Estimated by a model fitted to DFT

formula	space group	system	method	remark	result
tetragonal rutile tin dioxide	-	B incorporated on the Sn sublattice complexed with Ge incorporated on the Sn sublattice	ML-DFT-HSE06	shallow levels aren't counted	(+/0) CTL above the VBM 0.6 eV
tetragonal hafnium silicate	I4₁/amd	Si-site vacancy complexed with Co at an interstitial site	surrogate DFT-HSE06	shallow levels aren't counted	acceptor ionization energy (0/-) 2.55 eV
zincblende gallium arsenide	-	Sn incorporated on the Ga sublattice complexed with Ta incorporated on the Ga sublattice	ML-estimated DFT-HSE06	shallow levels aren't counted	(2+/+) CTL above the VBM 0.63 eV
HfO2	Pca21	Al on Hf's site next to Lu on Hf's site	ML-estimated DFT-HSE06	shallow levels aren't counted	(2+/+) CTL above the VBM 0.39 eV
wurtzite zinc oxide	P6₃mc	As incorporated on the O sublattice complexed with Be incorporated on the Zn sublattice	surrogate DFT-HSE06	shallow levels aren't counted	acceptor ionization energy (0/-) 1.82 eV
cubic Y2O3	Ia-3	As on Y's site next to La on Y's site	estimated DFT-HSE06	shallow levels aren't counted	(0/2-) CTL above the VBM 4.17 eV
4H-silicon carbide	-	I incorporated on the C sublattice complexed with Sb incorporated on the Si sublattice	surrogate DFT-HSE06	shallow levels aren't counted	acceptor ionization energy (0/-) 3.1 eV
β-gallium oxide	C2/m	Na incorporated on the Ga sublattice complexed with Li at an interstitial site	ML-DFT-HSE06	shallow levels aren't counted	acceptor ionization energy (0/-) 0.97 eV
diamond cubic Si	Fd-3m	Ga on Si's site next to Se on Si's site	estimated DFT-HSE06	shallow levels aren't counted	(+/0) CTL above the VBM 0.97 eV
rhombohedral lanthanum aluminate	-	I incorporated on the O sublattice complexed with Zn incorporated on the La sublattice	ML-DFT-HSE06	shallow levels aren't counted	(0/2-) CTL above the VBM 4.97 eV
CaF2	Fm-3m	Hf on Ca's site next to Zr on Ca's site	estimated DFT-HSE06	shallow levels aren't counted	acceptor ionization energy (0/-) 8.79 eV
wurtzite aluminum nitride	P6₃mc	antisite Al on the N sublattice complexed with a native N interstitial	ML-estimated DFT-HSE06	shallow levels aren't counted	(5+/4+) CTL above the VBM 0.19 eV